Estimates, from a fitted model

# ML-estimated volume per atom [Å^3]; ML-estimated Debye characteristic temperature [kelvins]; ML-estimated polycrystalline bulk modulus [GPa]; ML-estimated formation enthalpy [eV/atom]
La2InIrO6 | 13.3 354 173 -2.60
Sr4H8PbCl2O2 | 15.4 253 32.1 -1.35
Y4Se3 | 25 270 71 -1.73
EuAgP3.99C0.01O12 | 13.2 375 61 -2.49
YGa9Li | 18.6 302 64 -0.29
La2Zr2GeO9 | 13.5 448 149 -3.47
Ba3ZnPtO6 | 15.5 324 112 -2.24
Y2Sb5F21 | 15.7 249 28.6 -2.94
Sr4AgAuO6 | 15.6 319 102 -2.18
Ba3TeCl2O5 | 21 245 49.7 -2.55
DyScGe | 23 320 76 -0.86
La2EuBrO4 | 18.2 288 83 -3.50
Dy6RuSb2 | 26 213 67 -0.76
BaBeCO3F2 | 12.1 384 57 -2.93
Ge3BiW3Au3O15 | 14.3 257 73 -1.55
CdGeH8Sn2N2O4 | 12.3 251 22.6 -0.73
Sr3P3BrO10 | 14.9 405 73 -3.05
NaGaS0.05Te1.95 [I-42d] | 29 159 24.7 -0.72
CuSbS2Br | 23 218 35.8 -0.41
Zn8B5ClN10 | 12.2 460 120 -0.69
Cs2ZnI4 | 47 95.2 9.4 -1.40
Ca0.85La0.15Se6 | 28 176 22.1 -0.57
Ho2Se4O11 | 14.6 264 39.1 -1.88
C13H6NO2F3 | 10.5 271 12.4 -0.32